Machine-learning estimates, not calculations

orthorhombic CuSe2(001) covered by rhombohedral Bi3Se4(0001) by ML-estimated r²SCAN+rVV10 → work of separation 0.49 J/m²
F-43m AlAs(110) on Pmc21 InGaN2(100) [wurtzite (11-20)] by ML-estimated r²SCAN+rVV10 → work of separation 1.44 J/m²
P-31c Ti3O(0001) on F-43m AlSb(100) by ML-estimated r²SCAN+rVV10 (remark: this method failed a lab check: work of separation) → work of separation 2.8 J/m²
Cmcm YSi(111) on Cmcm ZrSi2(010) by ML-estimated r²SCAN+rVV10 → work of separation 2.38 J/m²
orthorhombic BaZnF4(010) covered by orthorhombic AlO2H(100) by ML-estimated r²SCAN+rVV10 → work of separation 0.93 J/m²
Cmc21 Ca3Ti2O7(100) on R-3m NaYS2(10-14) by ML-estimated r²SCAN+rVV10 → work of separation 1.53 J/m²
cubic AgCl(110) covered by hexagonal Nb2GaC(0001) by ML-estimated r²SCAN+rVV10 (remark: this method failed a lab check: work of separation) → work of separation 2.7 J/m²
orthorhombic Nb2B3(010) covered by hexagonal SrPd5(10-10) by ML-estimated r²SCAN+rVV10 → work of separation 4.47 J/m²